Estimates, from a fitted model

For each compound: ML-estimated average atomic volume [Å³]; ML-estimated shear modulus [GPa]; ML-estimated bulk modulus [GPa]; ML-estimated melting point [K]; ML-estimated thermal conductivity [W/(m K)]
BaEu2FeO5: 14.29 56 120 1931 3.12
Sr2CuB1.92Sc0.08O6: 12.23 34.3 80 1601 2.40
BSb0.05As0.95H4NO4F: 9.74 14.6 25 559 1.22
Ca1.85Pb0.15PClO4: 14.66 33.8 71 1698 2.05
Se2O5F2: 15.11 9.1 15 306 2.09
Na4H6W3C2O18: 12.02 17.8 33 721 1.42
KO5SiTa: 14.00 59 90 1729 2.36
CaDy2S4: 23.3 33.0 71 1919 1.98
K3GaS3: 28.2 10.1 23 1068 1.28
La0.87Bi0.13Mn0.5Fe0.5O3.09: 12.35 65 150 1870 2.50
Li3Sb3H5C: 16.38 9.5 16 589 2.71
ordered Na0.5Li1.5O: 9.50 52 70 1345 7.5
RbHg2AsO4: 18.65 13.5 35 847 0.92
Cs2CoF4: 20.1 14.8 29 938 1.12
BiN2I10H3: 32.5 5.5 11 453 0.64
Ba2MgSbO6: 13.49 81 140 2102 5.1
Ca4Pt3F12: 14.01 32.7 80 1209 1.88
GdCoS2ClO6: 15.02 25.8 53 1059 2.16
Dy4B4Cl5: 18.99 30.0 55 1461 11.1
Mg4SiTeBr2O7: 14.97 35.2 64 1455 1.67
CuGeLi: 14.26 37.9 73 982 47.4
Zn0.9Mg0.1F2: 11.48 37.2 100 1175 4.82
Au0.95Fe0.05Te2Br: 28.4 13.1 36 694 0.72
Ba6Li2Cr2SeN8: 19.21 27.8 59 1477 1.78